formula, symmetry, functional, electron mass (along c) [m_e]
monoclinic CoZrBr6, C2/c, ML-r2SCAN+U+rVV10, 10
Ac4Ti2Ge3Sb4N16, P-1, ML-r²SCAN, 1.1
orthorhombic MgYNpS4, Imma, ML-r2SCAN+rVV10, 0.7
hexagonal Ni3Sb2As4O18, P6_3, ML-r2SCAN+U, 0.4
orthorhombic KPbVO4, Pnma, ML-r²SCAN, 4
orthorhombic Na5CrBr8, Cmmm, ML-r2SCAN+U+rVV10, 8
LaAsS, Pnma, ML-r²SCAN, 0.4
rhombohedral Cs4Y3NpSe8, R-3m, ML-r2SCAN+rVV10, 0.6